Compound, Symmetry, Case, Method, Remark, Result
CaNb2O3(AsO4)2, C2/c, -, ML-r²SCAN, -, transverse sound velocity 3.44 km/s
Mg2In3Si17Ir7, P4/mbm, -, ML-r²SCAN, -, smallest principal Drude plasma energy ħω_p 2.01 eV
SnHgAg2SeS3, "Cm, No. 8", -, ML-r²SCAN, -, interband contribution to ε_2 at 3 eV 4.01
Sc3Ga3NiIr3Pt2, Cm, -, ML-r²SCAN, -, average interband dielectric loss factor ε″ over the 800–2500 nm band 36.5
Ti3TaO8, P212121, -, ML-r2SCAN+U and HSE06, -, frequency of the most intense IR-active phonon 301 1/cm
BiSmOS2, "Cc, No. 9", -, ML-r2SCAN+rVV10, -, Young modulus 77 GPa
kagome Sn6V6Lu, -, -, ML-r²SCAN, -, average interband dielectric loss factor ε″ over the 800–2500 nm band 40.9
TiPtMg3, "C2/m, No. 12", -, ML-r²SCAN, -, hyperbolic spectral bandwidth Δ(ħω) 0.000 eV
PtMg4Sc5, "P4/mmm, No. 123", -, ML-r²SCAN, -, visible light transmittance of a 10 nm film 33.9 %
PtNa2, "Pn-3m, No. 224", sodium-site aluminum (Al_Na), ML-r2SCAN+rVV10 with HSE06 band edges, further charges may be stable, acceptor level (0/-) below E_c 0.01 eV
Sn4ZnPt3Y2, "P-4m2, No. 115", -, ML-r²SCAN, -, interband contribution to ε_2 at 1.25 eV 16.7
Rh7Mo8Ti17Ta8, "Ama2, No. 40", -, ML-r²SCAN, -, bulk/shear modulus ratio 2.44
PdRhFe, "I4mm, No. 107", -, ML-r²SCAN, -, "optical dielectric constant (real part, 633 nm) -11.0"
RhBiS2, "R-3m, No. 166", -, ML-r²SCAN, -, transverse sound velocity 1.83 km/s
CoSr3, "Cmcm, No. 63", -, ML-r2SCAN+rVV10, -, Debye temperature 162 K
Mo2Hg2V2O13, "P2_1/m, No. 11", -, ML-r2SCAN with spin–orbit coupling, -, spin-splitting coefficient α_VB 0.0000 eV Å
Ir3Ba2Te4Ge, "P-4m2, No. 115", -, ML-r²SCAN, -, smallest principal Drude plasma energy ħω_p 1.41 eV
SCa4, R-3m, -, ML-r²SCAN, -, maximum plasma energy ħω_p 3.36 eV
langasite-type Ba3Zn3TeO14P2, -, -, ML-r²SCAN, -, m_e* (∥ ab) 0.53 mₑ
Y4MoW3N12, Pm, -, ML-r²SCAN, -, piezoelectric stress coefficient e_33 maximized over crystal orientation 0.89 C m⁻²
MgPbAg2S4, "I-4, No. 82", -, ML-HSEsol, -, total magnetic moment per atom 0.000 μ_B/atom
Sc5CdBi4, P4/mmm, -, ML-r²SCAN, -, N(E_F) 0.477 per eV per atom
Fe2SrCaGe2, "P-3m1, No. 164", -, ML-r²SCAN, -, bulk modulus under hydrostatic loading 52 GPa
Sr3Ca2P3O12Cl, "Pnma, No. 62", -, ML-r²SCAN, -, average sound velocity 3.69 km/s